Approximate values from a learned model for materials that may not exist:

Q: What does ML-RPBE give for the (11-2) surface plane of Ni3GaGe5 (space group C2/c)?
A: The RPBE adsorption energy of S is -0.4 eV.

Q: What does ML-HSE06, on the structure from r2SCAN+U give for H2Se4O9 (space group P1)?
A: The electronic contribution to the dielectric constant is 3.1.

Q: What does ML-r²SCAN give for NaSr2Y2V3O13 (space group P-4m2)?
A: The conduction-band effective mass is 1.6 m_e.

Task: estimate the ML-r²SCAN result for a neutral N-site vacancy in Sc4HfN5 (space group I4) (in the nitrogen-rich limit).
Answer: formation energy 4.4 eV

Q: What does ML-r2SCAN+rVV10 give for cubic SrF2(110)/half-Heusler HoAuSn(110), lattice match 2 (remark: this method failed a lab check)?
A: The work per unit area to separate the interface into two free surfaces is 1.0 J/m^2.

Task: estimate the ML-r2SCAN+rVV10 result for the (001) surface plane of ordered KNaPtSe1.5S1.5 (space group P-1).
Answer: IP 3.5 eV

Q: What does ML-r2SCAN+rVV10 give for Cs2HF (space group R-3m) (remark: without LO-TO splitting)?
A: The highest Γ-point phonon frequency is 564 1/cm.

Task: estimate the ML-r2SCAN+rVV10 result for SiF4 (space group I4/mmm).
Answer: conduction-band effective mass 0.7 m_e

Q: What does ML-r2SCAN+rVV10 with HSE06 band edges give for Pd(111) in contact with B-type pentoxide-structured Ta2O5(111)?
A: The Ec − EF at the interface is 1.7 eV.

Q: What does ML-r²SCAN give for amorphous Al64As22Y14 oxide (remark: a learned potential made the glass)?
A: The E_form is -3.0 eV/atom.

Task: estimate the ML-HSE06+SOC result for the Al0.625Ga0.375As0.375Sb0.625/GaSb heterojunction, (001) orientation, at the in-plane lattice constant of GaSb (remark: this method failed a lab check).
Answer: conduction band offset ΔEc (positive if lower in Al0.625Ga0.375As0.375Sb0.625) -0.2 eV

Task: estimate the ML-r2SCAN+rVV10 result for 1L MoSSe (S side down) on a NiTe2 electrode.
Answer: Wad (unrelaxed) 0.3 J/m^2

Task: estimate the ML-r²SCAN result for amorphous Zn52Sn34Ga14 oxide (remark: a learned potential made the glass).
Answer: static relative permittivity εr 14

Q: What does ML-r²SCAN give for La2Hf2Ga4Cu7 (space group C2/m)?
A: The formation energy from the elements is -0.4 eV/atom.

Task: estimate the ML-r²SCAN result for LuMg4ZrSbO10 (space group P-1).
Answer: hole mass 4 m_e

Task: estimate the ML-GGA-PBEsol result for the (116) surface plane of Y10Ge3Sb3Te22 (space group I-4m2).
Answer: surface energy per unit area 0.4 J/m^2

Task: estimate the ML-r²SCAN result for Ti3OsIr (space group I4mm).
Answer: compression modulus 218 GPa

Q: What does ML-r2SCAN+rVV10 with HSE06 band edges give for rhombohedral Ni3Se2(10-11) on a cubic La2O3(110) substrate (remark: this method failed a lab check)?
A: The Ec − EF at the interface is 2.6 eV.

Task: estimate the ML-r2SCAN with HSE06 band edges result for N incorporated on the O sublattice in ScVO4 (space group Cmcm) (remark: further charges may be stable).
Answer: (0/-) CTL above the VBM 2.2 eV

Q: What does ML-r2SCAN and r2SCAN+rVV10 give for GaS (space group P63/mmc)?
A: The static relative permittivity is 8.

Task: estimate the ML-r2SCAN+rVV10 result for rock-salt InTe(100)/tetragonal InGaSb2(100) [zincblende (110)] (remark: this method failed a lab check).
Answer: work per unit area to separate the interface into two free surfaces 0.6 J/m^2

Task: estimate the ML-r²SCAN result for the (112) surface plane of Ni2Pt3Au (space group P4/mmm).
Answer: surface energy per unit area 1.6 J/m^2

Q: What does ML-r2SCAN+rVV10 with HSE06 band edges give for TaN(10-10) (P-6m2) on a trigonal La2O2S(0001) substrate (remark: this method failed a lab check)?
A: The Ec − EF at the interface is 2.1 eV.

Q: What does ML-HSE give for amorphous Si85Ta15 oxide (remark: a learned potential made the glass)?
A: The estimated band gap including tail states is 5.7 eV.